A fitted model's guesses for materials that may not exist (not calculations)

- amorphous gallium-antimony-tellurium-selenium (5 at.% Ga, 5 at.% Sb, 24 at.% Te and 66 at.% Se): ML-r²SCAN+D3 (remark: a learned potential made the glass) energy of formation -0.01 eV per atom
- monoclinic Te2S(100) surface in C2: ML-r²SCAN+rVV10 ionization potential 5.19 eV
- amorphous As oxynitride with 35% N: ML-DFT (r2SCAN) (remark: a learned potential made the glass) energy of formation -1.20 eV per atom
- rhombohedral Fe3CoTa(10-11) surface in R-3m: ML-DFT (r2SCAN) surface energy per unit area 2.73 J m-2
- monoclinic MnSbSe in P21/c: ML-DFT (r2SCAN) electronic contribution to the dielectric constant 17.8
- AlW4Se7S in P1, neutral Al vacancy, Al-rich: ML-DFT (r2SCAN) E_f 2.63 eV
- Pr3ScGa2O9 in P21/m: ML-DFT (r2SCAN) static ε_r 23.0
- rhombohedral CsK(ClO4)2 in R-3m: ML-DFT (r2SCAN) E_form -0.74 eV per atom
- C26H27TeO4 in P1: ML-r²SCAN+rVV10 effective mass of holes 11.3 m_e
- Mn3Si deposited on a-ZrO2: ML-DFT (r2SCAN) (remark: a learned potential made the glass; this method failed a lab check) metal gate effective work function 4.19 eV
- Cr8Pt in I4/mmm, (310) surface: ML-DFT (r2SCAN) WF 3.92 eV
- Sc3Al2 in Fmmm: ML-DFT (r2SCAN) electron-phonon resistivity at 300 K 55 micro-ohm cm